These calculated values have been blurred a little, so none is exact

Be on Al's site next to Si on Al's site in wurtzite AlN was studied in approximate HSE06 (remark: at or just beyond a band edge in HSE06), where its 0/-2 charge-state transition energy above the VBM equals 6.1 eV.

Within approximate HSE06, a vacancy on the Zr sublattice with a single H interstitial as its nearest neighbour in monoclinic ZrO2 (remark: the host may rearrange around v_Zr–H_i(+1); the host may rearrange around v_Zr–H_i(0)) is found to have a location of ε(+1/0) above the valence band edge of 2.01 eV.

Cl on O's site next to interstitial O in α-Al2O3 was studied in approximate HSE06 (remark: Cl_O–O_i(+5) can rearrange into a lower defect; Cl_O–O_i(+5) has rearranged away from the named sites; Cl_O–O_i(+5) may not be converged), where its +5/+2 thermodynamic level (from VBM) equals 0.14 eV.

Si replacing a Hf atom next to substitutional Y on the Hf sublattice in polar orthorhombic HfO2 was studied in approximate HSE06, where its (-1/-3) level measured from the valence band maximum equals 5.32 eV.